Machine-learning estimates, not calculations

In(101)/Sc2Si2O7(110) (thortveitite type) interface by estimated r2SCAN+rVV10 (remark: this method failed a lab check: a work of adhesion's change between two substrates) => work of separation 0.4 J/m²